Rough figures, taken from calculations and perturbed at random.

For a bilayer with SnS on top of WTeS (remark: this method failed a lab check: barrier for holes), the valence-band offset (WTeS minus SnS) at the approximate r2SCAN+rVV10 with HSE06 band edges level of theory is -0.60 eV.
Note that the approximate r²SCAN upper bound on the 3D migration barrier for boron diffusing interstitially in bulk 2H-WS2 (P6_3/mmc, q = -1) is about 2.37 eV.
Result for a bilayer with MoSe2 on top of phosphorene (remark: this method failed a lab check: barrier for holes), approximate r2SCAN+rVV10 with HSE06 band edges level, valence-band offset (phosphorene minus MoSe2): 0.88 eV.
Using approximate r2SCAN+rVV10 with HSE06 band edges, we find that the hole injection barrier for P63/mmc PtSb(10-10) on Fm-3m GeTe(100) (remark: this method failed a lab check: a barrier's change between two metals on one substrate) is -0.82 eV.
Within the approximate HSE06 approximation, the binding energy E_b (positive if bound) for neutral defects for Se on S's site next to a vacancy of Mo in 2H-MoS2 (P63/mmc) takes the value about 0.05 eV.
The short answer is that the approximate r2SCAN with HSE06 band edges hole injection barrier for Re2P on 4H-SiC(000-1) (remark: this method failed its lab check) is about 1.46 eV.
In approximate r2SCAN (VASP, relaxed), the electron Schottky barrier shift Δφ_Bn associated with the in-film As-on-Si substitution with 4 Ti and 3 Si neighbours at the a-Ti0.50Si0.50-on-Si contact (site 11, wide sample 5) is 0.0 eV.
